Estimates for ideal, clean interfaces

{"formula": "Fd-3m HfMo2(110) on Fd-3m LuIr2(110)", "xc": "ML-predicted r²SCAN+rVV10", "work of separation per unit area [J/m^2]": 6.28}
{"formula": "P21/m TiS3(001) on Cmcm InI(010)", "xc": "ML-predicted r²SCAN+rVV10", "work of separation per unit area [J/m^2]": 0.35}
{"formula": "Li2Se(110) (Fm-3m) deposited on Cu2CdGeTe4(001) (I-42m)", "xc": "ML-predicted r²SCAN+rVV10", "work of separation per unit area [J/m^2]": 0.52}
{"formula": "BaCu2Se2(001) (Pnma) deposited on SrCaGe(101) (Pnma)", "xc": "ML-predicted r²SCAN+rVV10", "work of separation per unit area [J/m^2]": 1.83}
{"formula": "RbI(110) (Fm-3m) deposited on BaNiF6(11-20) (R-3m)", "xc": "ML-predicted r²SCAN+rVV10", "work of separation per unit area [J/m^2]": 0.4}
{"formula": "Rh(110) (Fm-3m) deposited on CaSnO3(001) (Pnma)", "xc": "ML-predicted r²SCAN+rVV10", "remark": "this method failed a lab check: work of separation", "work of separation per unit area [J/m^2]": 2.08}
{"formula": "Pm-3m Ni3Ge(111) on C2/c BiO2(100)", "xc": "ML-predicted r²SCAN+rVV10", "remark": "this method failed a lab check: work of separation", "work of separation per unit area [J/m^2]": 1.09}
{"formula": "ZrGe2(021) (Cmcm) deposited on ZnV2O6(001) (C2/m)", "xc": "ML-predicted r²SCAN+rVV10", "remark": "this method failed a lab check: work of separation", "work of separation per unit area [J/m^2]": 0.67}
{"formula": "YIr2(100) (Fd-3m) deposited on ScS(100) (Fm-3m)", "xc": "ML-predicted r²SCAN+rVV10", "work of separation per unit area [J/m^2]": 2.27}
{"formula": "NbIr(101) (P4/mmm) deposited on TaS2(0001) (P63/mmc)", "xc": "ML-predicted r²SCAN+rVV10", "work of separation per unit area [J/m^2]": 2.64}
{"formula": "Co(0001) (P63/mmc) deposited on NaI(100) (Fm-3m)", "xc": "ML-predicted r²SCAN+rVV10", "remark": "this method failed a lab check: work of separation", "work of separation per unit area [J/m^2]": 0.57}
{"formula": "Ta5Ge3(101) (I4/mcm) deposited on HfO2(210) (Pca21)", "xc": "ML-predicted r²SCAN+rVV10", "remark": "this method failed a lab check: work of separation", "work of separation per unit area [J/m^2]": 2.05}
{"formula": "Fm-3m VN(100) on P2/c ScTaO4(110)", "xc": "ML-predicted r²SCAN+rVV10", "remark": "this method failed a lab check: work of separation", "work of separation per unit area [J/m^2]": 1.31}
{"formula": "MgPd(110) (Pm-3m) deposited on Zr3GeO8(101) (I-42m)", "xc": "ML-predicted r²SCAN+rVV10", "remark": "this method failed a lab check: work of separation", "work of separation per unit area [J/m^2]": 2.06}
{"formula": "YB6(110) (Pm-3m) deposited on BAs(110) (F-43m)", "xc": "ML-predicted r²SCAN+rVV10", "remark": "this method failed a lab check: work of separation", "work of separation per unit area [J/m^2]": 1.75}
{"formula": "Mo3Si(111) (Pm-3n) deposited on Pb(111) (Fm-3m)", "xc": "ML-predicted r²SCAN+rVV10", "work of separation per unit area [J/m^2]": 2.56}